Task: estimate the ML-DD-RSH-CAM result for a Pm-on-Cd substitution (Pm_Cd) in ZnCdS₂ (P4̄m2) (remark: further charges may be stable; 4f levels left out).
Answer: donor ionization energy (+1/0) 0.1 eV

Q: What does ML-DD-RSH-CAM give for a Sb antisite on the Hf site (Sb_Hf) in HfZnSb₂ (I4̄2d) (remark: further charges may be stable)?
A: The donor ionization energy (+1/0) is 0.6 eV.